Neural-network predictions (not simulated directly).

When V₅O₁₂Br (space group Pmma) is calculated with ML-DFT-r2SCAN, the CBM effective mass is 1.61 m_e.
We ran ML-DFT-r2SCAN on PbFCl-type HoSF and found that its CBM effective mass is 0.39 m_e.